Estimates, from a fitted model

Each compound, then its ML-estimated band gap [electron volts]
GeS₀.₈₆Se₀.₁₄ (Pnma, #62) 1.51
Ga4SiC4 2.01
Tl₄Sn₀.₁Ge₀.₉S₄ 2.04
zinc metaborate 6.36
manganese cadmium titanium oxide (Mn₀.₅₁Cd₀.₄₉TiO₃) 2.30
CaSnSe₄Hg 1.91
Ba₀.₉Sr₀.₁SnP₂O₈ 5.02
tin hafnium oxide (Sn₀.₃₉Hf₀.₆₁O₂) 4.86
magnesium thulium indium telluride (Mg₂TmInTe₅) 1.29
lithium gallium oxide (Li₃GaO₃) 5.79
iron bismuth ruthenium oxide (FeBi₃RuO₈) 1.51
strontium tetrafluoroberyllate 10.77
KMgBF₆ 10.56
Zn₀.₉₇Cd₀.₀₃SiSb₂ 1.17
indium trichloride 5.10
lithium cerium oxide (Li₆CeO₅) 3.60